Estimates from a network trained on simulations for materials that may not exist (not simulated directly).

Within ML-r2SCAN with HSE06 band edges, a N vacancy defect (Vac_N) in Li8N2S [I4_1md, no. 109] (at the chemical potential limit most favorable to the defect) (remark: further charges may be stable) is found to have a formation energy with Fermi level at valence band top (charge +2) of -1.96 eV.

CaV3Ge4O12 [Pm] was studied in ML-r2SCAN, where its Young's modulus equals 165 GPa.

NaAg2Te3P3 [Pca2_1, no. 29] was studied in ML-r2SCAN+rVV10, where its longitudinal sound speed equals 3.18 km/s.

Within ML-r2SCAN, BaCrS2H [P2_1/m, no. 11] is found to have a vibrational free energy (298 K) of 25 meV/atom.